{"compound": "tetragonal AlInAs₂(112) [zincblende (110)]/tetragonal K₂PtCl₄(201) stack", "method": "ML-r2SCAN+rVV10 with HSE06 band edges", "valence band step from K₂PtCl₄ to AlInAs₂ [eV]": 1.89}
{"compound": "cubic SrCl₂(110)/orthorhombic InS(100) stack, coincidence cell 2", "method": "ML-r2SCAN+rVV10 with HSE06 band edges", "valence band step from InS to SrCl₂ [eV]": -0.53}
{"compound": "trigonal Ge₂Sb₂Te₅(0001)/cubic SrN₂O₆(100) stack", "method": "ML-r2SCAN+rVV10 with HSE06 band edges", "valence band step from SrN₂O₆ to Ge₂Sb₂Te₅ [eV]": 4.92}
{"compound": "orthorhombic YScO₃(110)/cubic CdSe(111)A stack", "method": "ML-r2SCAN+rVV10 with HSE06 band edges", "valence band step from CdSe to YScO₃ [eV]": -1.74}
{"compound": "cubic BaTe(100)/tetragonal CuGaSe₂(110) stack", "method": "ML-r2SCAN+rVV10 with HSE06 band edges", "valence band step from CuGaSe₂ to BaTe [eV]": -0.16}
{"compound": "cubic CaF₂(111)/orthorhombic Si₂N₂O(110) stack", "method": "ML-r2SCAN+rVV10 with HSE06 band edges", "valence band step from Si₂N₂O to CaF₂ [eV]": -3.39}
{"compound": "monoclinic La₂SiO₅(100)/cubic AlP(110) stack", "method": "ML-r2SCAN+rVV10 with HSE06 band edges", "valence band step from AlP to La₂SiO₅ [eV]": -2.41}
{"compound": "orthorhombic KO(110)/rhombohedral TlBiTe₂(101̄4) stack", "method": "ML-r2SCAN+rVV10 with HSE06 band edges", "valence band step from TlBiTe₂ to KO [eV]": -0.85}
{"compound": "hexagonal CrSi₂(101̄0)/monoclinic LuNbO₄(110) stack", "method": "ML-r2SCAN+rVV10 with HSE06 band edges", "valence band step from LuNbO₄ to CrSi₂ [eV]": 3.89}
{"compound": "trigonal Si₃N₄(101̄0)/orthorhombic Cs₂S(100) stack", "method": "ML-r2SCAN+rVV10 with HSE06 band edges", "valence band step from Cs₂S to Si₃N₄ [eV]": -0.86}
{"compound": "cubic CdS(100)/cubic Dy₂O₃(110) stack", "method": "ML-r2SCAN+rVV10 with HSE06 band edges", "remark": "4f levels left out", "valence band step from Dy₂O₃ to CdS [eV]": 1.10}
{"compound": "P-3m1 SnS2(0001) on Pm-3m LaAlO3(110)", "method": "ML-r2SCAN+rVV10 with HSE06 band edges", "valence band step from LaAlO₃ to SnS₂ [eV]": 0.05}